ML-r2SCAN+rVV10 predicts that trigonal palladium thiophosphate (0001) with an orthorhombic Pd<sub>2</sub>B(110) overlayer has a dipole-induced potential shift at the interface of -0.76 eV.
ML-r2SCAN+rVV10 predicts that tetragonal CdZnTe<sub>2</sub>(100) [zincblende (110)] with an orthorhombic lanthanum gallate (100) overlayer has a dipole-induced potential shift at the interface of -0.71 eV.
ML-r2SCAN+rVV10 gives cubic zinc sulfide (110) with an orthorhombic copper diselenide (010) overlayer a dipole-induced potential shift at the interface of -0.31 eV.
ML-r2SCAN+rVV10 predicts that P-3m1 CaMg2Sb2(0001) on I4/mmm BaO2(001) has a dipole-induced potential shift at the interface of 0.95 eV.
ML-r2SCAN+rVV10 predicts that trigonal gallium arsenate (01-12) with a tetragonal Ba<sub>4</sub>Sb<sub>2</sub>O(001) overlayer has a dipole-induced potential shift at the interface of -2.27 eV.
ML-r2SCAN+rVV10 predicts that Im-3m Mo(110) on I4/mmm Sr2TiO4(001) has a dipole-induced potential shift at the interface of 3.41 eV.
ML-r2SCAN+rVV10 predicts that cubic barium fluoride (111) with a trigonal CaMg<sub>2</sub>Sb<sub>2</sub>(10-11) overlayer has a dipole-induced potential shift at the interface of 1.26 eV.
ML-r2SCAN+rVV10 predicts that orthorhombic Ag2BaSnSe4(001) covered by hexagonal BN(0001) has a dipole-induced potential shift at the interface of -0.26 eV.
ML-r2SCAN+rVV10 gives tetragonal zinc diphosphide (001) with a t-ZrO<sub>2</sub>(001) overlayer a dipole-induced potential shift at the interface of 0.13 eV.
ML-r2SCAN+rVV10 gives P63/mmc Cr2AlC(0001) on R-3m RbLuS2(0001) a dipole-induced potential shift at the interface of 2.97 eV.
ML-r2SCAN+rVV10 gives R-3m RbNdSe2(10-14) on Pm-3m SrTiO3(100) a dipole-induced potential shift at the interface of -0.02 eV.
ML-r2SCAN+rVV10 gives P-43m Cu3NbS4(110) on F-43m GaSb(110) a dipole-induced potential shift at the interface of -0.07 eV.
ML-r2SCAN+rVV10 predicts that indium monoselenide (0001) (P6<sub>3</sub>/mmc) with a rhombohedral PdCoO<sub>2</sub>(01-15) overlayer, lattice match 2 has a dipole-induced potential shift at the interface of 0.18 eV.
ML-r2SCAN+rVV10 predicts that cubic sodium fluoride (100) with a cubic lithium bromide (100) overlayer has a dipole-induced potential shift at the interface of 1.39 eV.
ML-r2SCAN+rVV10 predicts that R-3m PdCoO2(0001) on R-3m RbNdS2(0001) has a dipole-induced potential shift at the interface of 3.70 eV.
ML-r2SCAN+rVV10 predicts that orthorhombic LaOS(110) with a cubic cadmium selenide (110) overlayer has a dipole-induced potential shift at the interface of 1.57 eV.